Machine-learning estimates for materials that may not exist (not calculations).

Calculations on tetragonal TaMnRh₆ [P4/mmm] with ML-DFT-r2SCAN yield a ħω_p of 4.65 eV.
Calculations on Zr₂Si on diamond(111) with ML-DFT-r2SCAN yield an areal energy density of the interface of 3.09 J/m².
Calculations on monolayer ZrNCl on Ir(110) with ML-r2SCAN+rVV10 with HSE06 band edges (remark: this method failed a lab check) yield a Schottky barrier Φn of 0.12 eV.
With ML-DFT-r2SCAN, we obtain for orthorhombic Ca₅Al₂ [Ibam] a bulk modulus B0 of 28.4 GPa.
With an ML model of a dielectric-dependent hybrid + spin-orbit coupling, we obtain for the β-Al₀.₂₅Ga₁.₇₅O₃/β-Ga₂O₃ heterojunction, (−201) orientation, at the in-plane lattice constant of β-AlIn₀.₂₅Ga₀.₇₅O₃ (remark: this method failed a lab check) a valence-band offset (β-Al₀.₂₅Ga₁.₇₅O₃ minus β-Ga₂O₃) of -0.03 eV.
Calculations on monoclinic GeC₆P₂H₁₈Cl₄ [P2₁/c] with ML-DFT-HSE06 yield a predicted Eg of 4.52 eV.
With ML-DFT-r2SCAN, we obtain for monoclinic BaHf₄N₆ [P2₁/m] a G of 75 GPa.
With ML-r2SCAN+rVV10, we obtain for the (101) orthorhombic NaCdCl₃ surface [Pnma] (from the bulk band edges) an ionization potential of 7.77 eV.